Machine-learning estimates, not calculations

When Pd2Ge(10-10) covered by BaMoO3(110) is calculated with estimated r²SCAN+rVV10, the ideal work of separation is 1.29 J m-2.